formula  symmetry  method  static dielectric constant ε0
orthorhombic RuOCl2  Immm, #71  ML-r²SCAN+rVV10 and HSE06  25
monoclinic Cr4Al7Be7BaB7S35  P21/m, #11  ML-r2SCAN meta-GGA  11
BaYCuO3  Cmce  ML-HSE06 hybrid DFT  16
orthorhombic CaKPO4  Cmce, #64  ML-r²SCAN and HSE06  8
AlMgO2F  P4mm  ML-r2SCAN meta-GGA  7
orthorhombic Sc2MnBaS5  Amm2, #38  ML-r2SCAN meta-GGA  19
orthorhombic yttrium disulfide (YS2)  Pnma, #62  ML-r2SCAN meta-GGA  18
monoclinic ScSrBS4  P21/m, #11  ML-r2SCAN meta-GGA  16
Sr7Li21Si7Bi2N7O24  P-1  ML-r2SCAN meta-GGA  14
trigonal AuAcAsH  P3m1, #156  ML-r2SCAN meta-GGA  28
rhombohedral WInN3  R3c, #161  ML-r2SCAN meta-GGA  63
monoclinic Tb7RbAs22S48  P21/m, #11  ML-r²SCAN and r²SCAN+rVV10  19
orthorhombic ZnGeAsP  I212121, #24  ML-r²SCANh  12
rhombohedral AsSeI  R3m, #160  ML-HSE06+D3  59
tetragonal Pd2La4RaBaO10  I4/mcm, #140  ML-r2SCAN meta-GGA  28
monoclinic SnGe3S6  P21, #4  ML-r2SCAN meta-GGA  15
cubic SnSrB12  Fm-3m, #225  ML-r2SCAN meta-GGA  19
rhombohedral Ca8RbCs7F24  R-3m, #166  ML-r²SCAN+U and HSE06  8
tetragonal Ga2MnGeN4  I-42m, #121  ML-r2SCAN meta-GGA  10
BaYScO4  Pnma  ML-r2SCAN meta-GGA  22
CaPtO3  P21/m  ML-r²SCAN and HSE06  11
monoclinic SnCu2PS4F  P21, #4  ML-r2SCAN meta-GGA  15
monoclinic manganese tungsten oxide (MnWO4)  C2/m, #12  ML-r²SCAN+U, with HSE06's ε∞  9
Gd2ZnPdO6  R3  ML-r2SCAN meta-GGA  21